1. BaPtCuAl5 (Imm2): ML-r²SCAN daylight transmittance of a 10 nm film 19.6 %
2. Sr2NiAlAu6 (Fm-3m): ML-r²SCAN daylight transmittance of a 10 nm film 32.3 %
3. CaZr2Zn3 (P4/mmm): ML-r²SCAN daylight transmittance of a 10 nm film 24.0 %
4. La3V3Tl8 (Immm): ML-r²SCAN daylight transmittance of a 10 nm film 19.4 %
5. La2Pd3CuSi4 (P-4m2): ML-r²SCAN daylight transmittance of a 10 nm film 35.0 %
6. Cu5InGa (P4/mmm): ML-r²SCAN daylight transmittance of a 10 nm film 43.7 %
7. AgSe2 (C2/m): ML-r²SCAN+rVV10 daylight transmittance of a 10 nm film 50.0 %
8. U5O2W5 (C2/m): ML-r²SCAN daylight transmittance of a 10 nm film 17.2 %